Estimates, from a fitted model

For each compound: ML-estimated average atomic volume [Å³]; ML-estimated room-temperature thermal conductivity [W/(cm K)]; ML-estimated shear modulus [gigapascals]
Ca3GeH2 is 21, 0.0197, 28
Cr2PS3 is 17.1, 0.0450, 38
SnH8C5SeNCl3 is 14.3, 0.0111, 5.0
HoPtSb is 23, 0.0300, 58
Tb5Cl9O2 is 22, 0.0117, 23
Ba2Br6ErRu is 31, 0.00447, 12
CoPt2Se3 is 18.4, 0.0381, 33
Al2NYZr3 is 18.8, 0.107, 74